Surrogate-model predictions

[ML-HSE06] zinc-blende GaAs in F-43m, Si substituting for Ga and a single In atom replacing Ga side by side: binding energy (positive if they attract) (In_Ga(0) + Si_Ga(+1) → In_Ga–Si_Ga(+1)) = 0.02 eV